Estimates for ideal, clean interfaces

{"formula": "Fd-3m PrMg2 (111) on a P63/mmc Cr2AlC (0001) substrate", "xc": "estimated r2SCAN+rVV10", "interface separation energy [J m-2]": 3.2}
{"formula": "Pm-3n Mo3Si (111) on a P6/mmm MgB2 (10-10) substrate", "xc": "estimated r2SCAN+rVV10", "interface separation energy [J m-2]": 6.06}
{"formula": "P63/mmc V2AlC (10-10) on a R-3m Ca2AsI (10-14) substrate", "xc": "estimated r2SCAN+rVV10", "remark": "this method failed a lab check: work of separation", "interface separation energy [J m-2]": 0.94}
{"formula": "Pnma Cr3C2 (100) on a Pa-3 PtP2 (100) substrate", "xc": "estimated r2SCAN+rVV10", "remark": "this method failed a lab check: work of separation", "interface separation energy [J m-2]": 3.64}
{"formula": "N-terminated ε-Fe2N-type Ta2N (0001) with an Al (001) overlayer", "xc": "estimated r2SCAN+rVV10", "remark": "this method has passed no lab check, and failed one on pairs that react", "work of interfacial separation per unit area [J m-2]": 2.28}
{"formula": "P4/mmm MnGa(001) on P-6m2 LiPd(0001)", "xc": "estimated r2SCAN+rVV10", "interface separation energy [J m-2]": 3.53}
{"formula": "Im-3m Li (110) on a Pnma SrSnO3 (001) substrate", "xc": "estimated r2SCAN+rVV10", "remark": "this method failed a lab check: work of separation", "interface separation energy [J m-2]": 2.8}
{"formula": "C2/m Ti8Se3 (001) on an I-42d CuInS2 (110) substrate", "xc": "estimated r2SCAN+rVV10", "remark": "this method failed a lab check: work of separation", "interface separation energy [J m-2]": 2.3}
{"formula": "Pm-3m LaPd3(110) on Pbam Y4C5(010)", "xc": "estimated r2SCAN+rVV10", "interface separation energy [J m-2]": 2.87}
{"formula": "Pnma TiSi(210) on P41212 SiO2(001)", "xc": "estimated r2SCAN+rVV10", "remark": "this method failed a lab check: work of separation", "interface separation energy [J m-2]": 1.95}
{"formula": "P63/mmc NbSe2 (0001) on a P21/c Bi2O3 (010) substrate", "xc": "estimated r2SCAN+rVV10", "remark": "this method failed a lab check: work of separation", "interface separation energy [J m-2]": 0.3}
{"formula": "R-3m Bi (0001) on a Cmce Ga (100) substrate", "xc": "estimated r2SCAN+rVV10", "interface separation energy [J m-2]": 0.64}
{"formula": "P63/mmc AuSn (10-10) on a P-6m2 WC (10-11) substrate", "xc": "estimated r2SCAN+rVV10", "interface separation energy [J m-2]": 2.45}
{"formula": "Fm-3m CoSi2(111) on P-3m1 SnSe2(0001)", "xc": "estimated r2SCAN+rVV10", "remark": "this method failed a lab check: work of separation", "interface separation energy [J m-2]": 1.3}
{"formula": "Cmcm Y3Ge4 (001) on an I4/mcm Mo5Si3 (101) substrate", "xc": "estimated r2SCAN+rVV10", "interface separation energy [J m-2]": 2.88}
{"formula": "P63/mmc La (0001) on a Pm-3m ZrRh3 (111) substrate", "xc": "estimated r2SCAN+rVV10", "interface separation energy [J m-2]": 3.64}
{"formula": "P-31c Ti3O (0001) on a Pnma CoB (001) substrate", "xc": "estimated r2SCAN+rVV10", "interface separation energy [J m-2]": 6.46}
{"formula": "P63/mmc Zr3Al3C5 (0001) on a Pm-3m ZrIr3 (111) substrate", "xc": "estimated r2SCAN+rVV10", "interface separation energy [J m-2]": 4.18}
{"formula": "R3m Sb2TeSe2(0001) on F-43m InP(111)B", "xc": "estimated r2SCAN+rVV10", "interface separation energy [J m-2]": 0.34}
{"formula": "Fd-3m Bi2Sn2O7 (110) on a Cmcm CaPtO3 (110) substrate", "xc": "estimated r2SCAN+rVV10", "interface separation energy [J m-2]": 1.16}
{"formula": "Fm-3m Cu (110) on a Pm-3m TmTl (111) substrate", "xc": "estimated r2SCAN+rVV10", "interface separation energy [J m-2]": 2.51}
{"formula": "Cmcm ZrGe2 (010) on a Fm-3m TbAs (100) substrate", "xc": "estimated r2SCAN+rVV10", "interface separation energy [J m-2]": 1.66}
{"formula": "Fd-3m LiGa (111) on an I41/amd CaCrO4 (100) substrate", "xc": "estimated r2SCAN+rVV10", "remark": "this method failed a lab check: work of separation", "interface separation energy [J m-2]": 1.31}
{"formula": "Pm-3m NdZn (100) on a P4/mbm YB4 (001) substrate", "xc": "estimated r2SCAN+rVV10", "interface separation energy [J m-2]": 3.96}
{"formula": "P-62m TaN(11-20) on Pm-3m NbRh3(110)", "xc": "estimated r2SCAN+rVV10", "interface separation energy [J m-2]": 3.24}
{"formula": "P6/mmm ZrB2 (0001) on a Fm-3m Al (100) substrate", "xc": "estimated r2SCAN+rVV10", "interface separation energy [J m-2]": 3.93}
{"formula": "Fm-3m Co (111) on a P42/mnm RuO2 (110) substrate", "xc": "estimated r2SCAN+rVV10", "interface separation energy [J m-2]": 2.49}
{"formula": "R-3m Ba3As2O8(01-12) on P-4m2 AlGaAs2(112) [zincblende (110)]", "xc": "estimated r2SCAN+rVV10", "interface separation energy [J m-2]": 1.12}
{"formula": "P63/mmc Ti2AlN (0001) on a Pbcn W2C (111) substrate", "xc": "estimated r2SCAN+rVV10", "interface separation energy [J m-2]": 4.82}
{"formula": "Fm-3m Rh (111) on a Fd-3m Bi2Ir2O7 (111) substrate", "xc": "estimated r2SCAN+rVV10", "interface separation energy [J m-2]": 2.94}
{"formula": "SiO2 (0001) (quartz type) with a La (001) overlayer", "xc": "estimated r2SCAN+rVV10", "remark": "this method failed a lab check: a work of adhesion's change between two substrates", "work of interfacial separation per unit area [J m-2]": 0.31}
{"formula": "Fm-3m Ag(110) on C2/m ZnV2O6(001)", "xc": "estimated r2SCAN+rVV10", "remark": "this method failed a lab check: work of separation", "interface separation energy [J m-2]": 0.66}